Estimated by a model fitted to DFT

ML-hybrid DFT (HSE06) gives W on Ti's site next to interstitial H in rutile TiO2 [P42/mnm] an E_b for W_Ti^2+ + H_i^+ -> (W_Ti–H_i)^3+ (positive if bound) of 0.05 eV.
ML-estimated DFT (r2SCAN) gives Si migration by the interstitial mechanism in LiTaO3 [R3c] (rhombohedral, charge +4) a migration barrier of 2.46 eV.
ML-estimated hybrid DFT (HSE06) gives a tin-on-aluminum substitution adjacent to a carbon-on-aluminum substitution in corundum (Al2O3) (remark: shallow levels aren't counted) an ε(+/2+) − E_v of 4.38 eV.
surrogate hybrid DFT (HSE06) gives an indium-on-hafnium substitution adjacent to a beryllium-on-hafnium substitution in monoclinic HfO2 [P21/c] an E_b for Be_Hf^+ + In_Hf^0 -> (Be_Hf–In_Hf)^+ (positive if bound) of 1.18 eV.
surrogate hybrid DFT (HSE06) gives fluorine at an interstitial site adjacent to a boron-on-magnesium substitution in rock-salt MgO an E_b for neutral pair from neutral constituents (positive if bound) of 6.21 eV.
ML-predicted hybrid DFT (HSE06) gives the nitrogen self-interstitial adjacent to a fluorine-on-nitrogen substitution in alpha-GaN an E_b for neutral pair from neutral constituents (positive if bound) of 2.71 eV.
ML-hybrid DFT (HSE06) gives a gallium-on-boron substitution adjacent to a carbon-on-boron substitution in h-BN (remark: shallow levels aren't counted) an ε(0/+) − E_v of 3.71 eV.
surrogate hybrid DFT (HSE06) gives a lanthanum monovacancy adjacent to a zinc-on-lanthanum substitution in A-La2O3 (remark: shallow levels aren't counted) an ε(-/0) − E_v of 1.11 eV.
surrogate hybrid DFT (HSE06) predicts that an iron-on-gallium substitution adjacent to a cadmium-on-gallium substitution in zinc-blende GaP [F-43m] (remark: shallow levels aren't counted) has an ε(-/0) − E_v of 0.19 eV.
ML-hybrid DFT (HSE06) predicts that a gallium-on-molybdenum substitution adjacent to a copper-on-molybdenum substitution in 2H-MoS2 [P63/mmc] (remark: shallow levels aren't counted) has an ε(2-/-) − E_v of 0.55 eV.
ML-estimated hybrid DFT (HSE06) predicts that carbon at an interstitial site adjacent to a lanthanum-on-zirconium substitution in m-ZrO2 (remark: shallow levels aren't counted) has an E_c − ε(3-/2-) of 1.33 eV.
surrogate hybrid DFT (HSE06) predicts that a zinc-on-silicon substitution adjacent to a phosphorus-on-nitrogen substitution in β-Si3N4 (remark: shallow levels aren't counted) has an ε(-/0) − E_v of 2.1 eV.
ML-predicted DFT (r2SCAN) gives W_i migration in zinc-blende CdTe (q = +1) a migration barrier of 0.92 eV.
estimated hybrid DFT (HSE06) predicts that manganese at an interstitial site adjacent to an indium-on-gallium substitution in monoclinic Ga2O3 has an E_b for In_Ga^0 + Mn_i^+ -> (In_Ga–Mn_i)^+ (positive if bound) of 0.02 eV.
estimated hybrid DFT (HSE06) predicts that a scandium-on-tin substitution adjacent to a niobium-on-tin substitution in tetragonal rutile SnO2 has an E_b for Nb_Sn^+ + Sc_Sn^0 -> (Nb_Sn–Sc_Sn)^+ (positive if bound) of 0.41 eV.
surrogate hybrid DFT (HSE06) gives Ag on Si's site next to interstitial Fe in diamond cubic Si [Fd-3m] an E_b for neutral pair from neutral constituents (positive if bound) of 1.07 eV.
estimated hybrid DFT (HSE06) gives a carbon monovacancy adjacent to a phosphorus-on-carbon substitution in 4H-SiC an E_b for P_C^+ + V_C^- -> (P_C–V_C)^0 (positive if bound) of 1.39 eV.
ML-estimated hybrid DFT (HSE06) predicts that a zirconium-on-silicon substitution adjacent to a niobium-on-silicon substitution in alpha-quartz SiO2 [P3221] has an E_b for Fermi energy at the conduction band edge (positive if bound) of 0.34 eV.
ML-hybrid DFT (HSE06) gives antisite zinc on the gallium sublattice adjacent to a strontium-on-gallium substitution in monoclinic InGaZnO4 [P2/m] (ordered alloy phase) (remark: shallow levels aren't counted) an ε(0/+) − E_v of 0.34 eV.
estimated hybrid DFT (HSE06) gives a vacancy of Se next to interstitial Be in 2H-WSe2 [P63/mmc] (remark: shallow levels aren't counted) an ε(0/+) − E_v of 0.7 eV.